About these data: all values are estimated by a machine-learned model of the named method and are neither calculated nor measured. Some random noise has been added.

Based on ML-estimated r2SCAN, the segregation energy (final minus initial energy as the dopant leaves the semiconductor interior for the best interface site) for As substituting for Ge at the plane of contact between Pt2Ga3 and Ge(001) (remark: an idealized interface) is estimated at -1.19 eV.
The ML-estimated r2SCAN+rVV10 value of the relaxed separation work for an interface holding 2/3 ML of H between Cu(111) and baddeleyite-type HfO2(111) (remark: this method failed a lab check: a work of adhesion's change between two substrates) is 0.4 J/m2.
The ML-estimated HSE06 data give the pair dissociation energy (energy needed to split the neutral pair into isolated neutral defects) for Ag on the Si sublattice next to a single Ru atom replacing Si in HfSiO4 (I41/amd) as 1.0 eV.
Here the segregation energy (negative when the best interface site is more stable than a site inside the semiconductor) for interstitial S at the junction of BaGe (relaxed from COD 2311050) and Si(111) (remark: an idealized interface) is given by ML-estimated r2SCAN as -4.1 eV.
In this work, the relaxed separation energy per unit area for the interface between La(111) and CaF2(110) (fluorite structure) containing 1.0e15 atoms/cm² of O (remark: not checked against measurements) at the ML-estimated r2SCAN level is 1.1 J/m2.
Applied to In occupying one Si site adjacent to substitutional Bi on the Ge site in SiGe (F-43m), ML-estimated HSE06 gives the association energy (energy released on pairing, with all species neutral) as 1.4 eV.
Applied to Sn occupying one Ge site and the H_Ge substitutional defect on neighbouring sites in Ge (Fd-3m), ML-estimated HSE06 gives the defect-pair binding energy (all species neutral, positive for attraction) as 0.85 eV.
ML-estimated r2SCAN | Nb2O5(111) (B-type pentoxide structure) covered first with an amount of F equivalent to 0.20 ML and then with Pt(111) (remark: not checked against measurements) | relaxed separation work (lower of the values for leaving the impurity on the film or on the substrate) | about 0.5 J/m²
ML-estimated r2SCAN | a single Ru interstitial at the junction of YGa2 and Si(111) (remark: an idealized interface) | bulk-to-interface segregation energy | -1.4 eV
